Estimated by a model fitted to DFT

Crystal; Symmetry; Case; Method; Remark; Result
diamond cubic Si; Fd-3m; Mg on Si's site next to interstitial H; ML-estimated hybrid DFT (HSE06); shallow levels aren't counted; ε(0/-) − E_v 0.32 eV
alpha-alumina; -; complex formed by an interstitial N atom and a Zn substitutional on Al; ML-hybrid DFT (HSE06); shallow levels aren't counted; ε(2+/+) − E_v 0.88 eV